(010) Li6Mg2ZrTi3Ag2 surface (space group Cmcm); ML-r²SCAN; workfunction: 2.98 eV
In0.125Al0.0625Ga0.8125As/GaAs0.625Sb0.375 heterojunction, coherently strained to (001)-oriented In0.375Ga0.625As; ML-HSE06 with spin–orbit coupling (remark: this method failed a lab check); valence band discontinuity ΔE_v (positive if higher in In0.125Al0.0625Ga0.8125As): -0.31 eV
Cu(111) bonded to LaOBr(001); ML-r2SCAN+rVV10 (remark: this method failed a lab check); work of interfacial separation per unit area: 0.39 J/m²
Cr19S30 (space group P-1); ML-r²SCAN; estimated E_g: 0.00 eV